Predictions of a model fitted to DFT for materials that may not exist (not simulated directly)

CdS$_{1-x}$Te$_x$ (x = 0.0625)–Al$_{0.5625}$Ga$_{0.4375}$P$_{0.1875}$Sb$_{0.8125}$ heterointerface on GaSb(110) by ML-HSE06 + spin-orbit coupling (remark: this method failed a lab check) → band offset CBM(Al$_{0.5625}$Ga$_{0.4375}$P$_{0.1875}$Sb$_{0.8125}$) − CBM(CdS$_{0.9375}$Te$_{0.0625}$) 1.06 eV
LuMg$_2$In$_3$Sn$_2$O$_{12}$ (R3, #146) by ML-DFT-r2SCAN → effective mass of electrons 0.29 m0
a-Si–Se (40 at.% Si and 60 at.% Se) by ML-DFT-HSE06 (remark: a learned potential made the glass) → predicted electronic band gap ignoring tail states 2.82 eV
BaSn0.25Ti0.75O3/K0.5Ag0.5Nb0.75Sb0.25O3 on KTa0.25Sb0.75O3(001) by an ML model of a dielectric-dependent hybrid + spin-orbit coupling (remark: this method failed a lab check) → band offset VBM(BaSn$_{0.25}$Ti$_{0.75}$O$_3$) − VBM(K$_{0.5}$Ag$_{0.5}$Nb$_{0.75}$Sb$_{0.25}$O$_3$) -0.14 eV
CdSiAsP (Cc) by ML-DFT-r2SCAN (remark: without LO-TO splitting) → highest Γ-point phonon frequency 461 cm-1
amorphous N54B31Si15 oxide by ML-DFT-r2SCAN (remark: a learned potential made the glass) → static dielectric constant 5.62
bilayer of Nb$_2$AgSe$_4$ by ML-r²SCAN+rVV10 (remark: this method failed a lab check) → ideal work of separation 0.413 J/m^2
CuCrTiO$_4$ (Cm, #8) by ML-DFT-HSE06 → predicted electronic band gap 2.26 eV
BaSe2O5 (P21/c) by ML-DFT-r2SCAN → effective mass of electrons 2.77 m0
Pb$_2$Fe$_2$O$_7$ (Fd-3m, #227) by ML-DFT-r2SCAN → ε$_∞$ 7.39
Pr2CoN3 (Immm) by ML-r²SCAN+rVV10 → shear modulus μ 99 GPa
TiGe$_2$NbO$_6$ (P1, #1) by ML-HSE06 with spin-orbit coupling where it matters, over all directions → effective mass of electrons 3.0 m0
a-Hf$_{0.57}$Si$_{0.43}$O$_2$ by ML-DFT-r2SCAN (remark: a learned potential made the glass) → static dielectric constant 10.5
KAgCeF$_6$ (Pm, #6) by ML-DFT-r2SCAN → static ε$_r$ 10.9
Ba$_5$(BO$_3$)$_3$F (Cm, #8), diffusion of interstitial fluorine, ion charge: -1, path: the easiest by ML-r²SCAN on a learned potential's paths → activation energy for migration 0.22 eV
a-Y$_{0.37}$Si$_{0.37}$Al$_{0.21}$Ti$_{0.05}$O$_{1.71}$ by ML-DFT-HSE06 (remark: a learned potential made the glass) → predicted gap with tail states 4.99 eV
AgB$_4$H$_{13}$C$_{12}$N$_2$O$_3$ (P1, #1) by ML-r²SCAN+rVV10 → hole effective mass m$_h$* 4.2 m0
Ag2MgGeO4 (I-4), N on O's site by ML-r²SCAN with HSE06 band edges (remark: further charges may be stable) → transition level ε(0/+1) measured from the VBM 0.40 eV
Ba7CaGa8Cu8P16 (P3m1) by ML-DFT-r2SCAN → E$_{form}$ -0.75 eV atom⁻¹
Al$_{0.5}$Si$_{0.5}$O$_{1.27}$N$_{0.32}$ gate dielectric on 4H-SiC by ML-r²SCAN with hybrid band edges (remark: a learned potential made the glass; this method failed a lab check) → conduction band offset (Al$_{0.5}$Si$_{0.5}$O$_{1.27}$N$_{0.32}$ minus 4H-SiC) 1.65 eV
amorphous In15S7Se78 by ML-r²SCAN+rVV10 (remark: a learned potential made the glass) → modulus of elasticity in tension 18.0 GPa
PbBi$_8$Ge$_5$O$_{24}$ (I-4, #82) by ML-DFT-r2SCAN → E$_{form}$ -1.50 eV atom⁻¹
Tm$_2$RhGa$_3$ (P6$_3$/mmc, #194) by ML-DFT-r2SCAN (remark: 4f levels left out) → predicted electronic band gap 0.00 eV
La$_{0.6}$Y$_{0.4}$O$_{1.5}$ gate dielectric on Ge by ML-r²SCAN with hybrid band edges (remark: a learned potential made the glass; this method failed a lab check) → conduction band offset (La$_{0.6}$Y$_{0.4}$O$_{1.5}$ minus Ge) 2.66 eV